AsAuC2Ta4 (P-6m2, #187) by ML-r2SCAN → longitudinal sound speed 5.13 km/s
GeSc2Te (R3m, #160) by ML-r2SCAN+rVV10 → longitudinal sound speed 4.98 km/s
La2AuSn6 (R-3m) by ML-r2SCAN → longitudinal sound speed 3.49 km/s
MgScAl (Cmcm) by ML-r2SCAN → longitudinal sound speed 6.89 km/s